# Approximate values from a learned model for possibly hypothetical materials (not simulated directly)

formula & space group & case & method & remark & result \\
\hline
melt-quenched amorphous Ge$_{26}$Te$_{25}$S$_{49}$ (at.%) & - & - & an ML model of a learned potential & - & mass density 3.47 g/cm^3 \\
Lu$_2$HgO$_4$ & #12 & (3 1 $\bar{1}$) face & ML-r2SCAN meta-GGA & - & specific surface energy 0.78 J/m2 \\
stack of two YReTe$_4$ monolayers & - & - & ML-r2SCAN+rVV10 & this method failed a lab check & work of separation W$_{sep}$ 0.333 J/m2 \\
AgPS$_4$ & #2 & - & ML-HSE06 hybrid DFT & - & predicted bandgap energy 1.20 eV \\
amorphous Hf66Nb17B12Si5 oxide & - & - & ML-r2SCAN with HSE06's shift & a learned potential made the glass; this method failed a lab check & predicted Tauc optical gap 4.44 eV \\
Pt & Fm-3m & dilute Al solute & ML-r2SCAN meta-GGA & - & solution energy relative to the elemental solute -2.96 eV \\
SnAgCrSe$_3$ & #11 & - & ML-r2SCAN meta-GGA & - & hole effective mass 0.65 m₀ \\
Ge$_2$OS & #11 & - & ML-r2SCAN+rVV10 & without LO-TO splitting & highest optical phonon frequency at Γ 572 cm⁻¹ \\